Crystal  Space group  Case  Functional  Remark  Result
copper tantalum oxide Cu$_{5}$Ta$_{3}$O$_{10}$  C2/m  -  ML-HSE06 hybrid DFT  -  estimated electronic band gap 2.85 eV
a-Sr$_{0.5}$Ti$_{0.5}$O$_{1.07}$N$_{0.46}$/GaN gate stack  -  -  ML-r2SCAN with hybrid band edges  a learned potential made the glass; this method failed a lab check  electron tunneling barrier 1.33 eV
Pd (palladium)  P6$_{3}$/mmc  dilute substitutional oxygen dopant (O$_{\mathrm{Pd}}$)  ML-r2SCAN+rVV10  -  E$_{sol}$ relative to the pure solute element 0.57 eV
amorphous La84Zr8Hf8 oxide  -  -  ML-r2SCAN+rVV10  a learned potential made the glass  Young's modulus 85 GPa
film of crystalline HfV on a-HfO$_{2}$, with 4.5 interfacial O atoms per nm²  -  -  ML-r2SCAN meta-GGA  a learned potential made the glass  work per unit area to separate the interface without relaxation 3.48 J m-2
La$_{3}$CTe  Pm$\bar{3}$m  (110) face  ML-BEEF-vdW, on RPBE's structures  -  BEEF-vdW hydrogen adsorption energy E$_{ads}$ -0.72 eV
Tl2TcClF5  I4mm  -  ML-HSE06 hybrid DFT  -  estimated electronic band gap 3.90 eV
BaGa$_{2}$O$_{4}$ (barium gallate)  Cc  (101) face, from the bulk band edges  ML-HSE06 hybrid DFT  -  VBM depth below vacuum 7.23 eV
nickel iron sulfide Ni$_{2}$FeS$_{2}$  C2  -  ML-r2SCAN+rVV10  -  modulus of rigidity (G) 47.0 GPa
ScVO$_{4}$ (scandium orthovanadate)  Cmcm  nickel-for-scandium substitution (Ni$_{\mathrm{Sc}}$)  ML-HSE06 hybrid DFT  further charges may be stable  (+/0) defect level above the top of the valence band 0.94 eV
AlBaSrO$_{x}$N$_{y}$ glass (Al:Ba:Sr = 76:12:12, O:N = 90:10)  -  -  ML-r2SCAN+rVV10  a learned potential made the glass  ΔE$_{f}$ -3.04 eV per atom
WPdCu$_{2}$PuCaO$_{10}$  P$\bar{1}$  -  ML-r2SCAN+U  -  E$_{form}$ -1.96 eV per atom
Ge$_{29}$Se$_{13}$Te$_{58}$ glass  -  -  an ML model of a learned potential  -  density ρ 5.09 g/cm^3
CdSbBiSe  R3m  -  ML-r2SCAN meta-GGA  -  compression modulus 39.7 GPa
Y$_{0.5}$Bi$_{0.5}$Sc$_{0.75}$Lu$_{0.25}$O$_{3}$/AgNbO$_{3}$ interface on a (001) K$_{0.5}$Ag$_{0.5}$Ta$_{0.25}$Nb$_{0.75}$O$_{3}$ substrate  -  -  an ML model of a dielectric-dependent hybrid+SOC  this method failed a lab check  valence-band edge of Y$_{0.5}$Bi$_{0.5}$Sc$_{0.75}$Lu$_{0.25}$O$_{3}$ above that of AgNbO$_{3}$ 0.21 eV
Ga2TeS2  I41md  (110) surface, from the bulk band edges  ML-HSE06 hybrid DFT  -  VBM depth below vacuum 6.06 eV